Throughout this document, values are a machine-learned model's estimates of what the named functional would produce, not calculations or measurements. Some random noise has been added.

The surrogate HSE06 hybrid DFT value of the pair binding strength (energy by which the neutral pair lies below its separate neutral constituents) for a single Au adatom as a nearest neighbour of Cd at a site normally held by W in monolayer WSe2 is 1.0 eV.
For the complex formed by a substitutional vanadium impurity at the aluminum site and a substitutional indium impurity at the aluminum site in wurtzite AlN, we find the surrogate HSE06 hybrid DFT binding energy (positive if they attract) (between neutral defects) to be 0.92 eV.
For a system consisting of substitutional Na complexed with substitutional F in germanium (Ge), the surrogate HSE06 hybrid DFT E_bind for neutral pair from neutral constituents (positive = bound) is 3.21 eV.
For substitutional S on the Si site where Cr3Si meets Si(110) (remark: an idealized interface), the surrogate r2SCAN meta-GGA segregation energy per dopant atom is -2.2 eV.
In the case of Mn in an interstitial position neighboring a Zn-for-In substitution in indium(III) phosphide (InP), the E_bind for neutral defects (energy released on pairing) from surrogate HSE06 hybrid DFT is 1.9 eV.
